| compound | theory | remark | estimated Tauc gap [eV] |
|---|---|---|---|
| Al16.61Ge13.36Si5.42Hf0.72O63.9 glass | ML-r2SCAN with HSE06's shift | a learned potential made the glass; this method failed a lab check | 4.87 |
| Sn23.9Si6.9Zn3.8O65.4 glass | ML-r2SCAN with HSE06's shift | a learned potential made the glass; this method failed a lab check | 2.67 |
| Al–Si–O–N glass (21.9 at.% Al, 19.5 at.% Si, 32.2 at.% O and 26.4 at.% N) | ML-r2SCAN with HSE06's shift | a learned potential made the glass; this method failed a lab check | 5.03 |
| GeSeS glass (atomic ratio Ge:Se:S = 30:47:23) | ML-r2SCAN with HSE06's shift | a learned potential made the glass; this method failed a lab check | 1.81 |
| Ta26.67Ti1.74Y0.58O71.01 glass | ML-r2SCAN with HSE06's shift | a learned potential made the glass; this method failed a lab check | 4.58 |
| GeAsSe glass (atomic ratio Ge:As:Se = 41:24:35) | ML-r2SCAN with HSE06's shift | a learned potential made the glass; this method failed a lab check | 0.74 |
| Hf17.2Y13.9Al5.5O63.4 glass | ML-r2SCAN with HSE06's shift | a learned potential made the glass; this method failed a lab check | 5.57 |
| Si–Al–O–N glass (21.3 at.% Si, 16.8 at.% Al, 50.1 at.% O and 11.8 at.% N) | ML-r2SCAN with HSE06's shift | a learned potential made the glass; this method failed a lab check | 5.73 |
| amorphous Al58Si28Sc14 oxynitride with 50% N | ML-r2SCAN with HSE06's shift | a learned potential made the glass; this method failed a lab check | 4.44 |
| amorphous Si54P28La12Al6 oxide | ML-r2SCAN with HSE06's shift | a learned potential made the glass; this method failed a lab check | 6.84 |
| Hf28.4Zr4.1Ba1.4O66.2 glass | ML-r2SCAN with HSE06's shift | a learned potential made the glass; this method failed a lab check | 5.40 |
| InTiSbS glass (atomic ratio In:Ti:Sb:S = 24:13:21:42) | ML-r2SCAN with HSE06's shift | a learned potential made the glass; this method failed a lab check | 0.97 |
| Si12Zn11.6Ga8.9Ge6.2O61.3 glass | ML-r2SCAN with HSE06's shift | a learned potential made the glass; this method failed a lab check | 3.99 |
| Al28.9B8.3Ti2.4O60.5 glass | ML-r2SCAN with HSE06's shift | a learned potential made the glass; this method failed a lab check | 4.28 |
| GeSbSe glass (atomic ratio Ge:Sb:Se = 4:41:55) | ML-r2SCAN with HSE06's shift | a learned potential made the glass; this method failed a lab check | 1.15 |
| SbSeS glass (atomic ratio Sb:Se:S = 30:25:45) | ML-r2SCAN with HSE06's shift | a learned potential made the glass; this method failed a lab check | 1.45 |
| amorphous Zn47Ga15S38 | ML-r2SCAN with HSE06's shift | a learned potential made the glass; this method failed a lab check | 1.98 |
| amorphous Si13Ge2S85 | ML-r2SCAN with HSE06's shift | a learned potential made the glass; this method failed a lab check | 2.54 |
| amorphous Fe89Zn11 oxynitride with 61% N | ML-r2SCAN with HSE06's shift | a learned potential made the glass; this method failed a lab check | 2.69 |
| Al15.4Zr8.6Si7.2Ti4.7O64.1 glass | ML-r2SCAN with HSE06's shift | a learned potential made the glass; this method failed a lab check | 4.50 |
| GeSiTe glass (atomic ratio Ge:Si:Te = 13:3:84) | ML-r2SCAN with HSE06's shift | a learned potential made the glass; this method failed a lab check | 0.60 |
| Te14.5Si11.6Ta6.1O67.7 glass | ML-r2SCAN with HSE06's shift | a learned potential made the glass; this method failed a lab check | 3.95 |
| amorphous As13In14Se48Te25 | ML-r2SCAN with HSE06's shift | a learned potential made the glass; this method failed a lab check | 0.99 |
| amorphous Si50Ba35Al9Cu6 oxide | ML-r2SCAN with HSE06's shift | a learned potential made the glass; this method failed a lab check | 5.29 |